- Hf2Pt9Sb(104) surface [P4/mmm]: ML-DFT (r2SCAN) work function 5.0 eV
- MoPdB [Pnma]: ML-DFT (r2SCAN) plasma frequency 3.5 eV